GaTiSbO6 (No. 60) | ML-r2SCAN+rVV10 shifted to the HSE06 gap | Abbe number 28.0
Sr(H2S)(SH)2 (No. 26) | ML-r2SCAN+rVV10 shifted to the HSE06 gap | Abbe number 27.9